Estimated by a model fitted to DFT

{"formula": "baddeleyite-type HfO₂", "case": "Fe–Mg defect pair (Fe_Hf–Mg_Hf)", "xc": "ML-predicted hybrid DFT (HSE06)", "complex binding energy (positive if bound) for (Fe_Hf-Mg_Hf)¹⁺ from Fe_Hf¹⁺ + Mg_Hf⁰ [eV]": 0.54}
{"formula": "wurtzite GaN", "sg": "P63mc", "case": "Hf on Ga's site next to interstitial Cu", "xc": "ML-hybrid DFT (HSE06)", "complex binding energy (positive if bound) for (Hf_Ga-Cuᵢ)⁰ from Hf_Ga¹⁺ + Cuᵢ¹⁻ [eV]": 1.08}
{"formula": "theta-Al₂O₃", "case": "Cr–Na defect pair (Crᵢ–Naᵢ)", "xc": "surrogate hybrid DFT (HSE06)", "complex binding energy (positive if bound) for (Crᵢ-Naᵢ)¹⁻ from Crᵢ⁰ + Naᵢ¹⁻ [eV]": 0.99}
{"formula": "4H-SiC", "case": "Cu–Mn defect pair (Cuᵢ–Mnᵢ)", "xc": "ML-predicted hybrid DFT (HSE06)", "complex binding energy (positive if bound) for (Cuᵢ-Mnᵢ)¹⁺ from Cuᵢ¹⁺ + Mnᵢ⁰ [eV]": 0.71}